Estimates, from a fitted model

For each compound: ML-estimated band gap [electron volts]; ML-estimated modulus of compression [GPa]
YbP$_2$H$_2$CO$_6$ = 3.25, 44.8
BiOBr$_{0.22}$I$_{0.78}$ = 1.73, 39.2
Sn$_{0.995}$Ni$_{0.005}$O$_2$ = 3.78, 212
tetragonal hafnium(IV) bromide (I4$_1$/amd, No. 141) = 3.99, 12.5
Be$_2$Si$_{0.9}$Ge$_{0.1}$O$_4$ = 8.02, 198
Mn$_{0.5}$Mg$_{0.5}$F$_2$ = 8.28, 94
As$_{0.4}$Ge$_{0.6}$S = 2.13, 17.9
IrSTi = 0.61, 184
NaVNiH6O7 = 2.74, 45.3
Sn0.22Si0.78 = 0.80, 80
monoclinic Cd$_2$(WO$_4$)(ONa)$_2$ (C2/c, No. 15) = 3.39, 76
Ga3Te2.5Se0.5 = 1.54, 34.2
orthorhombic BaMnMoO (Cmcm, No. 63) = 0.56, 78
SrCuSe$_2$ = 0.98, 51
NbAgS$_2$O$_7$ = 3.01, 36.9
Pd5.64Pb0.36O5 = 0.71, 180